Surrogate-model predictions for real and hypothetical materials.

RbTaO3 (rubidium tantalum oxide) (space group R-3c) by ML-B3LYP, of the electrons alone, at long wavelengths → birefringence 0.057